Formula; Space group; Functional; Remark; Predicted E_gap [eV]
Na3MgAl5B12C14; P1, #1; ML-HSE06; -; 1.41
lithium copper zinc silicide (Li4CuZnSi2); P-6m2, #187; ML-HSE06; -; 0.00
C14H5AsO5S2W; P-1, #2; ML-HSE06; -; 2.47
magnesium indium selenide (Mg2In2Se5); P-3m1, #164; ML-HSE06; -; 1.43
calcium zirconium zinc oxide (Ca2ZrZn4O8); Cm, #8; ML-DD-RSH-CAM with spin-orbit coupling; -; 5.24
TeHPO3; P2_1/c, #14; ML-HSE06; -; 4.22
NbSbO4; C2/c, #15; ML-HSE06; -; 3.20
TcAg2Zn intermetallic; R-3m, #166; ML-HSE06; -; 0.00
moëloite (Pb6Sb6S17); -; ML-G0W0 with spin-orbit coupling; -; 1.62
copper cobalt cadmium telluride (CuCoCdTe3); P2_1/m, #11; ML-HSE06; -; 0.00
La16AmAs3S17; P-1, #2; ML-HSE06; -; 0.00
strontium calcium fluoride (SrCa2F6); I4_1/acd, #142; ML-HSE06; -; 9.20
Ba3Sm2O6; R-3c; ML-HSE06; 4f levels left out; 4.70
calcium silver selenide (CaAg3Se4); P-42_1m, #113; ML-HSE06; -; 0.00
BiZnO3; R3; ML-DD-RSH-CAM with spin-orbit coupling; -; 2.14
cesium magnesium fluoride (Cs3MgF5); Imm2, #44; ML-HSE06; -; 7.50
KBOC; P1, #1; ML-HSE06; -; 6.87
Sr2SiO4; P21/c; ML-evGW0; -; 7.90
barium tin antimonide (Ba5SnSb2); Pnma, #62; ML-HSE06; -; 0.66
lanthanum aluminum titanium oxide (La5Al3Ti3O18); P3, #143; ML-HSE06; -; 4.46
Sr3LaScUN6; C2/m, #12; ML-HSE06; -; 2.10
Ca2ScGa4RhO11; P21/m; ML-HSE06; -; 3.91
mercury magnesium beryllium selenide (HgMg2BeSe4); P6_322, #182; ML-G0W0 with spin-orbit coupling; -; 2.44
Ba2Ca12Sn7 intermetallic; P-4m2, #115; ML-HSE06; -; 0.58
potassium calcium chloride (K6CaCl8); Fm-3m, #225; ML-HSE06; -; 6.70
strontium zirconium tantalum oxide (Sr3ZrTa4O15); P2, #3; ML-HSE06; -; 4.74
barium lutetium oxide (Ba9Lu2O12); Cmcm, #63; ML-HSE06; -; 3.51
lanthanum protactinium nitride (LaPa3N6); P6_3/mcm, #193; ML-HSE06; -; 2.36
Re3Se4Br; P2_1/c, #14; ML-HSE06; -; 2.05
cesium tetrabromomercurate; P2_1/c, #14; ML-HSE06 with spin-orbit coupling; -; 3.57
Cu2HgZn5Ga2Te10; C2, #5; ML-DD-RSH-CAM with spin-orbit coupling; -; 1.54
LuNiSb; F-43m; ML-HSEsol; -; 0.40